Surrogate-model predictions

Formula; Theory; Remark; Work of separation W_sep [J m-2]
Pnma PbBr2(001) on R-3m RbHoSe2(10-14); ML-predicted r²SCAN+rVV10; -; 0.44
body-centered cubic Nb(111)/ilmenite-type CaSnO3(01-12) interface; ML-predicted r²SCAN+rVV10; this method failed a lab check: work of separation; 2.69
orthorhombic IrGe(001)/tetragonal Cr5B3(001) interface; ML-predicted r²SCAN+rVV10; -; 4.48
Pm-3m YPt3(110) on R-3c AlF3(11-20); ML-predicted r²SCAN+rVV10; this method failed a lab check: work of separation; 1.09
A15 Nb3Au(100)/α-Ti3AlC2(0001) interface; ML-predicted r²SCAN+rVV10; -; 4.35
1:2 ordered perovskite Ba3MgNb2O9(11-20)/cubic MgTe2(110) interface; ML-predicted r²SCAN+rVV10; -; 0.79
face-centered cubic Au(111)/PbFCl-type LaSF(001) interface; ML-predicted r²SCAN+rVV10; this method failed a lab check: work of separation; 0.78
cubic ScAl3(100)/rhombohedral CuAlO2(01-12) interface; ML-predicted r²SCAN+rVV10; this method failed a lab check: work of separation; 1.66